Estimates, from a fitted model

# ML-estimated volume per atom V₀ [Å³]; ML-estimated Debye temperature Θ_D [K]; ML-estimated room-temperature thermal conductivity [W m⁻¹ K⁻¹]
NaCrPb₂O₆: 15.62 235 1.29
Rb3Cr2As3Se12: 28.4 164 0.72
CsAlBr₈: 36.7 99.8 0.467
MnCrS₃: 17.84 359 2.60
CdP: 21.5 257 2.34
SeCo3: 12.94 321 3.94
Li₄Ti₂Te₃O₁₅: 10.88 544 2.53
MgFeSn4: 21.0 277 6.3
CuH₄C₃S₀.₀₅N₁.₉₅O: 10.43 286 2.26
Rb₃Pm₂Al₆Cu₉: 20.3 254 21.8
Yb₂Sb₅F₂₁: 15.49 255 1.14
NiSe₀.₉₉Te₀.₀₁: 15.74 285 8.5
BaICl₃: 32.5 146 0.55
Rb3LiCaAs2: 35.5 171 0.79
Au2I9K3: 40.5 103 0.452
Sr₈Ta₂W₃S₂₄: 24.1 229 0.78
NdMnAs: 21.0 280 2.65
BaPr₂GeO₅ (P4/mbm): 16.03 341 1.53
N₂H₈SbO₃F: 9.31 317 0.98
CuGa₂.₈In₀.₂Sb₂Se₂: 25.1 263 3.69
In₅IrAu: 21.9 204 23.7
Ga₂NbPd: 15.42 349 21.6
KC₃H₄Se₃N₃O: 16.10 192 1.41
RbCOMn₄H: 14.01 346 3.11